Al6Ga12Ni6C7 in P1 / ML-HSE06 / predicted bandgap energy 0.0 eV
Ca4MoNO5F11 in P-1 / ML-r2SCAN+rVV10 / electron band mass 28 m₀